# Machine-learning estimates (not first-principles results)

SnV₂Br₆ (space group P4/n, tetragonal)
functional: ML-r2SCAN+rVV10
maximum local magnetic moment: 2.51 Bohr magnetons

Co₆Ga₅ (space group C2/m, monoclinic)
functional: ML-r2SCAN meta-GGA
maximum local magnetic moment: 1.67 Bohr magnetons